Estimated by a model fitted to DFT

Pnma CoB(110) on Fd-3m Fe3O4(100) / ML-r²SCAN+rVV10 / work of separation 2.51 J/m²
film of R-3m PdCoO2(0001) on F-43m AlSb(111)B / ML-r²SCAN+rVV10 (remark: this method failed a lab check: work of separation) / work of separation 3.93 J/m²
film of I4/mmm TiGa3(001) on I-4 Cu2ZnSnS4(100) / ML-r²SCAN+rVV10 (remark: this method failed a lab check: work of separation) / work of separation 1.94 J/m²
film of P6/mmm LaGa2(10-12) on P21/c MoO2(100) / ML-r²SCAN+rVV10 / work of separation 1.94 J/m²
film of Pnnm Pd2B(101) on R3m NiS(11-20) / ML-r²SCAN+rVV10 / work of separation 1.62 J/m²
P-6m2 MoP(10-11) on P4/mbm Ta3B2(110) / ML-r²SCAN+rVV10 / work of separation 5.16 J/m²
film of P63/mmc BN(0001) on I4/mmm Na4OI2(001) / ML-r²SCAN+rVV10 / work of separation 0.2 J/m²
film of P4/nmm Ta2Se(001) on P21/m Ir4Si5(001) / ML-r²SCAN+rVV10 / work of separation 0.81 J/m²
film of C2/m TaAs2(10-1) on Fm-3m Ag(110) / ML-r²SCAN+rVV10 / work of separation 1.43 J/m²
film of R-3m Ti8C5(01-12) on F-43m CuI(110) / ML-r²SCAN+rVV10 (remark: this method failed a lab check: work of separation) / work of separation 1.58 J/m²
film of Fm-3m Li3Sb(111) on Fd-3m C(111) / ML-r²SCAN+rVV10 / work of separation 1.83 J/m²
film of P-3m1 Ta2C(01-11) on P-3m1 MgO2H2(0001) / ML-r²SCAN+rVV10 (remark: this method failed a lab check: work of separation) / work of separation 0.79 J/m²
film of Fm-3m ZrN(100) on Pnma BaSi2O5(100) / ML-r²SCAN+rVV10 (remark: this method failed a lab check: work of separation) / work of separation 0.52 J/m²
Fm-3m La(100) on R-3m HgIn(01-12) / ML-r²SCAN+rVV10 / work of separation 2.18 J/m²
film of Pnma Nd2S3(101) on F-43m GaAs(110) / ML-r²SCAN+rVV10 / work of separation 0.54 J/m²
film of Pmc21 ScAlN2(100) [wurtzite (11-20)] on P-3m1 MgBe2N2(0001) / ML-r²SCAN+rVV10 / work of separation 1.89 J/m²